{"formula": "Nb1 V3 W1", "sg": "C2/m, #12", "xc": "ML-DFT (r2SCAN)", "ρ(300 K) [μΩ-cm]": 44.3}
{"formula": "Ge2 La1 Lu1", "sg": "Pnma, #62", "xc": "ML-DFT (r2SCAN)", "ρ(300 K) [μΩ-cm]": 84}
{"formula": "SnTiN2", "sg": "P4/mmm", "xc": "ML-DFT (r2SCAN)", "ρ(300 K) [μΩ-cm]": 36.4}
{"formula": "Ca1 P2 Rh2", "sg": "P2₁2₁2, #18", "xc": "ML-DFT (r2SCAN)", "ρ(300 K) [μΩ-cm]": 99}
{"formula": "Au2BC5", "sg": "Cmcm", "xc": "ML-DFT (r2SCAN)", "ρ(300 K) [μΩ-cm]": 10.5}
{"formula": "Ba1 C5 La1 Np1", "sg": "Pmmn, #59", "xc": "ML-DFT (r2SCAN)", "ρ(300 K) [μΩ-cm]": 77}
{"formula": "Be4 La3 Lu1 Se1 Zn3", "sg": "P-6m2, #187", "xc": "ML-DFT (r2SCAN)", "ρ(300 K) [μΩ-cm]": 86}
{"formula": "La2ScN", "sg": "P21/c", "xc": "ML-DFT-PBEsol", "ρ(300 K) [μΩ-cm]": 134}
{"formula": "S2SnC", "sg": "P63/mmc", "xc": "ML-DFT (r2SCAN)", "ρ(300 K) [μΩ-cm]": 49}
{"formula": "TiZn3", "sg": "Pm-3m", "xc": "ML-DFT (r2SCAN)", "ρ(300 K) [μΩ-cm]": 23.0}
{"formula": "Bi1 Co1 O1 P1", "sg": "P4/nmm, #129", "xc": "ML-DFT-PBEsol", "ρ(300 K) [μΩ-cm]": 28.1}
{"formula": "Ba3Sr2Al15Ni10", "sg": "P6/mmm", "xc": "ML-DFT (r2SCAN)", "ρ(300 K) [μΩ-cm]": 27.7}